Surrogate-model predictions

cubic ScSe(100) on a cubic Pd<sub>3</sub>Sn(100) substrate; ML-estimated r²SCAN+rVV10; work of separation per unit area: 2.61 J m⁻²
tetragonal LaOF(100) on a rhombohedral NaScO<sub>2</sub>(10-14) substrate; ML-estimated r²SCAN+rVV10; work of separation per unit area: 0.69 J m⁻²
orthorhombic Pd<sub>7</sub>Se<sub>4</sub>(010) on an α-MoGe<sub>2</sub>(101) substrate; ML-estimated r²SCAN+rVV10; work of separation per unit area: 2.92 J m⁻²
W(110) on TaC(110) (rock salt structure); ML-estimated r²SCAN+rVV10 (remark: this method has passed no lab check, and failed one on pairs that react); interface separation energy: 5.45 J m⁻²
Fd-3m ZrW2(100) on Fm-3m Co2MnSi(110); ML-estimated r²SCAN+rVV10; work of separation per unit area: 4.28 J m⁻²
Im-3m Ir3Ge7(110) on Pm-3m TbMg(110); ML-estimated r²SCAN+rVV10; work of separation per unit area: 2.61 J m⁻²
C2/m TaSb2(10-1) on Fm-3m K2Se(111); ML-estimated r²SCAN+rVV10 (remark: this method failed a lab check: work of separation); work of separation per unit area: 0.39 J m⁻²
Pmmn Ag3Sn(100) on Cmcm NiB(111); ML-estimated r²SCAN+rVV10; work of separation per unit area: 1.92 J m⁻²